Surrogate-model predictions

Compound; Symmetry; System; Functional; Result
orthorhombic HfO₂; Pca2₁, orthorhombic; interstitial O adjacent to the Fe interstitial; estimated hybrid DFT (HSE06); pairing energy (> 0 is attractive) for Feᵢ• + Oᵢ× ⇌ (Feᵢ-Oᵢ)• 1.39 eV
GaN; -; substitutional Zn on the Ga site adjacent to substitutional Mn on the Ga site; ML-hybrid DFT (HSE06); pairing energy (> 0 is attractive) for Mn_Ga′ + Zn_Ga′ ⇌ (Mn_Ga-Zn_Ga)′′ -0.48 eV
Si; -; vanadium interstitial adjacent to Sr on a lattice site; surrogate hybrid DFT (HSE06); pairing energy (> 0 is attractive) for Sr_Si× + vanadiumᵢ•• ⇌ (Sr_Si-vanadiumᵢ)•• 1.25 eV
monoclinic Ga₂O₃; -; substitutional Mo on the Ga site adjacent to substitutional Be on the Ga site; estimated hybrid DFT (HSE06); pairing energy (> 0 is attractive) for Fermi level at the host's own trapped hole's level 0.13 eV
alpha-Al₂O₃; -; substitutional Sb on the Al site adjacent to substitutional C on the Al site; ML-estimated hybrid DFT (HSE06); pairing energy (> 0 is attractive) for C_Al′ + Sb_Al× ⇌ (C_Al-Sb_Al)′ 2.16 eV